Estimated by a model fitted to DFT

Q: What does ML-estimated r2SCAN+rVV10 give for a film of osmium (0001) on berlinite-type gallium phosphate (011̄2) (remark: this method failed a lab check: a work of adhesion's change between two substrates)?
A: The work of separation W_sep is 1.3 J m-2.

Q: What does ML-estimated r2SCAN+rVV10 give for P-43m Cu3NbSe4(100) on P42/mmc PtS(101)?
A: The work of separation W_sep is 0.6 J m-2.

Task: estimate the ML-estimated r2SCAN+rVV10 result for a titanium disilicide (010) (Cmcm)/rhombohedral ferric oxide (0001) stack (remark: this method failed a lab check: work of separation).
Answer: work of separation W_sep 2.5 J m-2

Task: estimate the ML-estimated r2SCAN+rVV10 result for a rhombohedral B₁₃C₂ (0001)/trigonal silica (101̄0) stack (remark: this method failed a lab check: work of separation).
Answer: work of separation W_sep 3.9 J m-2

Task: estimate the ML-estimated r2SCAN+rVV10 result for Fm-3m NiSi2(110) on I4/m Nb5Te4(100).
Answer: work of separation W_sep 0.6 J m-2

Task: estimate the ML-estimated r2SCAN+rVV10 result for an orthorhombic indium monosulfide (100)/cubic gallium arsenide (110) stack.
Answer: work of separation W_sep 0.8 J m-2

Q: What does ML-estimated r2SCAN+rVV10 give for a L12 HfIr₃ (100)/hexagonal tantalum disulfide (0001) stack?
A: The work of separation W_sep is 2.8 J m-2.

Task: estimate the ML-estimated r2SCAN+rVV10 result for an orthorhombic YGe (010)/fluorite-type praseodymium dihydride (110) stack.
Answer: work of separation W_sep 1.5 J m-2

Q: What does ML-estimated r2SCAN+rVV10 give for a film of strontium (001) on β-NaFeO2-type lithium gallate (100) (remark: this method failed a lab check: a work of adhesion's change between two substrates)?
A: The work of separation W_sep is 2.2 J m-2.

Q: What does ML-estimated r2SCAN+rVV10 give for a tetragonal Ir₃Si (101)/hexagonal niobium gallium carbide (0001) stack?
A: The work of separation W_sep is 6.3 J m-2.

Q: What does ML-estimated r2SCAN+rVV10 give for a rhombohedral neodymium aluminate (011̄2)/monoclinic hafnium trisulfide (001) stack?
A: The work of separation W_sep is 0.7 J m-2.

Q: What does ML-estimated r2SCAN+rVV10 give for Ir(001) on W2C(101) (ζ-Fe2N structure) (remark: this method has passed no lab check, and failed one on pairs that react)?
A: The work of separation W_sep is 5.4 J m-2.

Task: estimate the ML-estimated r2SCAN+rVV10 result for a tetragonal CoPt (001)/orthorhombic Ru₂Si (100) stack.
Answer: work of separation W_sep 4.3 J m-2

Q: What does ML-estimated r2SCAN+rVV10 give for a tetragonal molybdenum disilicide (001)/tetragonal trinickel phosphide (110) stack?
A: The work of separation W_sep is 3.1 J m-2.

Task: estimate the ML-estimated r2SCAN+rVV10 result for a tetragonal PdHg (110)/hexagonal iron monostannide (101̄0) stack.
Answer: work of separation W_sep 1.9 J m-2

Task: estimate the ML-estimated r2SCAN+rVV10 result for a hexagonal cadmium selenide (101̄0)/cubic rubidium iodide (100) stack.
Answer: work of separation W_sep 0.3 J m-2